Estimates, from a fitted model

Columns: ML-estimated band-gap energy [eV]; ML-estimated highest phonon frequency [cm⁻¹]; ML-estimated average atomic volume [Å³/atom]; ML-estimated formation enthalpy [eV per atom]
Cr1.51Ga0.49O3: 3.24 709 9.81 -2.36
monoclinic ScCuP2Se6 (C2/m): 1.51 504 23.5 -0.64
ScNaCs2Br6: 4.31 236 34.3 -2.08
PrLi2NaBr6: 5.04 233 27.6 -1.99
Cu0.645Ga0.615Ge0.323Si0.057S2: 2.39 472 19.68 -0.68
KGe2O4: 4.57 875 14.07 -2.05
Nd2Pd0.8S0.2O4: 1.71 714 14.57 -2.96
Ta2GdNO5: 2.67 910 12.26 -2.99
Sm2Si4CN6: 3.61 1083 11.99 -1.37
Cd0.5Ga0.1125In2.1375Ag0.25Te4: 0.79 203 34.2 -0.41
Pb0.25Ca0.75F2: 7.17 386 14.16 -3.73
ZrSb2Se9: 1.18 288 27.2 -0.49
PtMn4Se6: 1.16 229 20.8 -0.66
K3Ga3Ge7S19.94Se0.06: 3.19 457 24.0 -0.80
In0.3Ga0.7As0.8P0.2: 1.37 349 23.6 -0.40
In1.05Cu1.3Se1.7: 1.08 225 22.5 -0.43